Rough figures, taken from calculations and perturbed at random

crystal  space group  case  method  association energy (Al_Si′ + Mg_Si• ⇌ (Al_Si-Mg_Si)×, energy cost of separating the pair) [eV]
4H-SiC  P6₃mc, no. 186  Al substituting for Si next to Mg substituting for Si  approximate DFT-HSE06  0.45